These calculated values have been blurred a little, so none is exact

## ferroelectric orthorhombic HfO$_2$, vacancy–Ti complex ($\mathrm{V_{Hf}}$–$\mathrm{Ti_{Hf}}$)
approximate HSE06 results
remark: the host may rearrange around Ti_Hf–v_Hf(-1); Ti_Hf–v_Hf can rearrange into a lower defect; the host may rearrange around v_Hf(-1); v_Hf can rearrange into a lower defect
association energy for ($\mathrm{Ti_{Hf}}$-$\mathrm{V_{Hf}}$)$^{-1}$ formed from $\mathrm{Ti_{Hf}}^{0}$ + $\mathrm{V_{Hf}}^{-1}$ (> 0 is attractive): 0.31 eV

## β-Ga$_2$O$_3$, Fe–Al complex ($\mathrm{Fe_{Ga}}$–$\mathrm{Al_{Ga}}$)
approximate HSE06 results
association energy for ($\mathrm{Al_{Ga}}$-$\mathrm{Fe_{Ga}}$)$^{+1}$ formed from $\mathrm{Al_{Ga}}^{0}$ + $\mathrm{Fe_{Ga}}^{+1}$ (> 0 is attractive): -0.19 eV

## Ge, O–S complex ($\mathrm{O_{i}}$–$\mathrm{S_{Ge}}$)
approximate HSE06 results
association energy for ($\mathrm{S_{Ge}}$-$\mathrm{O_{i}}$)$^{0}$ formed from $\mathrm{S_{Ge}}^{0}$ + $\mathrm{O_{i}}^{0}$ (> 0 is attractive): 0.54 eV

## alpha-Al$_2$O$_3$, vacancy–F complex ($\mathrm{V_{O}}$–$\mathrm{F_{O}}$)
approximate HSE06 results
association energy for ($\mathrm{F_{O}}$-$\mathrm{V_{O}}$)$^{+2}$ formed from $\mathrm{F_{O}}^{+1}$ + $\mathrm{V_{O}}^{+1}$ (> 0 is attractive): -0.18 eV

## ZnTe, H–Al complex ($\mathrm{H_{i}}$–$\mathrm{Al_{Zn}}$)
approximate HSE06 results
association energy for n-type limit, E$_F$ = E$_c$ (> 0 is attractive): 1.07 eV

## 4H-SiC [P6$_3$mc], vacancy–F complex ($\mathrm{V_{Si}}$–$\mathrm{F_{C}}$)
approximate HSE06 results
remark: v_Si can rearrange into a lower defect
association energy for ($\mathrm{F_{C}}$-$\mathrm{V_{Si}}$)$^{-1}$ formed from $\mathrm{F_{C}}^{+1}$ + $\mathrm{V_{Si}}^{-2}$ (> 0 is attractive): 4.45 eV

## ordered Hf$_{0.5}$Zr$_{0.5}$O$_2$ [Pc], H–Y complex ($\mathrm{H_{i}}$–$\mathrm{Y_{Hf}}$), an ordered alloy
approximate HSE06 results
association energy for ($\mathrm{Y_{Hf}}$-$\mathrm{H_{i}}$)$^{+1}$ formed from $\mathrm{Y_{Hf}}^{0}$ + $\mathrm{H_{i}}^{+1}$ (> 0 is attractive): -0.04 eV

## AlN, Zn–Mg complex ($\mathrm{Zn_{Al}}$–$\mathrm{Mg_{Al}}$)
approximate HSE06 results
association energy for ($\mathrm{Mg_{Al}}$-$\mathrm{Zn_{Al}}$)$^{+1}$ formed from $\mathrm{Mg_{Al}}^{0}$ + $\mathrm{Zn_{Al}}^{+1}$ (> 0 is attractive): 0.13 eV

## α-quartz SiO2 [P3221], Ga on Si's site next to interstitial Na
approximate HSE06 results
association energy for ($\mathrm{Ga_{Si}}$-$\mathrm{Na_{i}}$)$^{0}$ formed from $\mathrm{Ga_{Si}}^{-1}$ + $\mathrm{Na_{i}}^{+1}$ (> 0 is attractive): 0.41 eV

## molybdenite (MoS$_2$) [P6$_3$/mmc], vacancy–N complex ($\mathrm{V_{S}}$–$\mathrm{N_{S}}$)
approximate HSE06 results
association energy for ($\mathrm{N_{S}}$-$\mathrm{V_{S}}$)$^{+1}$ formed from $\mathrm{N_{S}}^{0}$ + $\mathrm{V_{S}}^{0}$ + h⁺ (> 0 is attractive): 1.87 eV

## zinc-blende SiGe [F-43m], P on Si's site next to Sb on Si's site, an ordered alloy
approximate HSE06 results
remark: P_Si(+1) can rearrange into a lower defect
association energy for ($\mathrm{P_{Si}}$-$\mathrm{Sb_{Si}}$)$^{+2}$ formed from $\mathrm{P_{Si}}^{+1}$ + $\mathrm{Sb_{Si}}^{+1}$ (> 0 is attractive): 0.15 eV

## alpha-quartz GeO2 [P3121], Hf on Ge's site next to a vacancy of Ge
approximate HSE06 results
remark: Hf_Ge–v_Ge(-4) may not be converged; v_Ge(-4) may not be converged; v_Ge can rearrange into a lower defect
association energy for ($\mathrm{Hf_{Ge}}$-$\mathrm{V_{Ge}}$)$^{-4}$ formed from $\mathrm{Hf_{Ge}}^{0}$ + $\mathrm{V_{Ge}}^{-4}$ (> 0 is attractive): 1.05 eV